Estimated by a model fitted to DFT

- 4H-SiC, complex of an Ag atom occupying a C site and Si substituting for C: ML-HSE06 binding energy (positive if they attract) (Fermi level at the valence band's top) 1.02 eV
- diamond cubic silicon (Fd-3m, No. 227), substitutional tin dopant paired with an interstitial vanadium atom: ML-predicted DFT-HSE06 binding energy of the complex (isolated defects minus complex) for neutral pair from neutral constituents 0.12 eV
- zinc-blende CdTe (F-43m), complex of silver replacing a cadmium atom and an O_i interstitial: ML-HSE06 binding energy with the Fermi level at the conduction band's bottom 0.05 eV
- Al2O3 (R-3c), +4 state of Mo atom at an interstitial site, corundum: estimated r2SCAN energy barrier for diffusion (excluding formation) 4.03 eV
- beta-Ga2O3 (C2/m), Ga_i-N_i pair: estimated HSE06 binding energy for Ga_i(+3) + N_i(-1) → Ga_i–N_i(+2) 2.5 eV
- monoclinic HfO2, nearest-neighbour configuration of the F_O substitutional defect and an interstitial Cu atom: ML-HSE06 neutral-state association energy 1.45 eV
- β-Si3N4, beryllium substituting for silicon next to magnesium on the silicon site: ML-estimated HSE06 binding energy (positive if they attract) (Fermi level at mid-gap) -1.98 eV
- HfSiO4 (I41/amd), Ta at a site normally held by Hf as a nearest neighbour of the Ni interstitial: ML-predicted HSE06 charge-neutral pair binding energy 0.73 eV
- hexagonal La2O3, Zn-on-La substitution paired with an extra Li atom between lattice sites at nearest-neighbour distance: surrogate HSE06 defect-pair binding energy for Zn_La(+1) + Li_i(+1) → Zn_La–Li_i(+2) 0.57 eV
- SnO (P4/nmm), Co in interstitial configuration with charge +1, tetragonal: ML-predicted r2SCAN migration enthalpy 0.74 eV
- SiGe, ordered as zinc blende (the real alloy is random), V_Ge-Co_i pair: surrogate HSE06 binding energy for all-neutral constituents 2.07 eV
- α-quartz SiO2 (P3221), single C interstitial as a nearest neighbour of interstitial Si: ML-HSE06 neutral complex dissociation energy 4.74 eV
- diamond-cubic Ge (Fd-3m), Bi on Ge's site next to Te on Ge's site: ML-HSE06 neutral-state association energy 0.33 eV
- bixbyite In2O3, Fe on the In site paired with a F interstitial: ML-HSE06 reaction energy gain for Fe_In(0) + F_i(0) → Fe_In–F_i(0) 0.29 eV
- orthorhombic Si2N2O, substitutional Cl on the N sublattice paired with substitutional Ga on the O sublattice: ML-HSE06 (remark: shallow levels aren't counted) location of ε(+1/0) above the valence band edge 3.83 eV
- crystalline InGaZnO4, with Ga and Zn ordered in rows, Na on Zn's site next to interstitial O: estimated HSE06 (remark: shallow levels aren't counted) transition level above valence band (+1/0) 0.41 eV
- LiTaO3 (R3c), +2 state of mobile interstitial Pt, rhombohedral: ML-predicted r2SCAN migration barrier 2.11 eV
- wurtzite ZnO, nearest-neighbor pair of an extra, interstitial Zn atom and a F atom at an interstitial site: ML-estimated HSE06 binding energy (Fermi level at the conduction band's bottom) 1.45 eV
- zinc-blende GaSb (F-43m), single P atom replacing Ga paired with an interstitial Na atom at nearest-neighbour distance: estimated HSE06 energy gain upon P_Ga(0) + Na_i(+1) + 2 e⁻ → P_Ga–Na_i(-1) 0.42 eV
- rhombohedral LaAlO3, Na on the Al sublattice directly beside a single Mg atom replacing La: surrogate HSE06 (remark: shallow levels aren't counted) 0/-1 thermodynamic level (from VBM) 0.68 eV
- wurtzite AlN (P63mc), Re atom occupying an Al site next to substitutional Sn on the Al sublattice: estimated HSE06 (remark: shallow levels aren't counted) thermodynamic 0/-1 level above the valence band 4.42 eV
- quartz-type GeO2, 1NN complex of substitutional Nb on the Ge site with interstitial Mn: ML-estimated HSE06 (remark: shallow levels aren't counted) energy of the +3/+2 transition above the valence band top 2.12 eV
- zinc-blende ZnTe, Br(Te) diffusing via V(Te) [-1]: ML-r2SCAN rate-limiting migration barrier 2.08 eV
- α-BeO, Si on Be's site next to a vacancy of O: ML-predicted HSE06 (remark: shallow levels aren't counted) transition level above valence band (0/-1) 6.99 eV
- bixbyite Sc2O3, Mo at a site normally held by Sc with the Mo_Sc substitutional defect as its nearest neighbour: surrogate HSE06 (remark: shallow levels aren't counted) ε(+4/+3) − E_V 2.09 eV
- rock-salt MgO, N on O's site next to Y on Mg's site: surrogate HSE06 neutral-state association energy 4.8 eV
- zinc-blende BAs, Sn on B's site next to Ta on B's site: ML-HSE06 energy released by the reaction Sn_B(+1) + Ta_B(+2) → Sn_B–Ta_B(+3) -0.75 eV
- zinc-blende GaP, S atom occupying a P site next to a vacant P site: estimated HSE06 (remark: shallow levels aren't counted) thermodynamic +2/0 level above the valence band 0.78 eV
- diamond (C), S at a C site paired with a Be interstitial: ML-predicted HSE06 pair binding energy for a Fermi level at mid-gap 0.44 eV
- 2H-WSe2 (P63/mmc), Al at a W site next to Ta replacing a W atom: estimated HSE06 binding energy with the Fermi level at mid-gap -0.61 eV
- SrTiO3 (I4/mcm), interstitially diffusing Al, q = +3, tetragonal: ML-predicted r2SCAN migration barrier 0.8 eV
- NiSi2, vacancy-mediated Mg_Si (V_Si partner), fluorite-type: surrogate r2SCAN migration barrier 1.83 eV